Estimated by a model fitted to DFT

With ML-predicted HSE, we obtain for an Al_Mo-Ti_Mo pair in 2H-moly disulfide [P6_3/mmc, no. 194] a pair binding energy for neutral pair from neutral constituents (isolated defects minus complex) of 0.2 eV.
Calculations on a Sr_Zr-Vac_Zr pair in hafnium zirconate [Pc, no. 7] (atomically ordered alloy) with surrogate HSE yield a pair binding energy for neutral pair from neutral constituents (isolated defects minus complex) of 1.73 eV.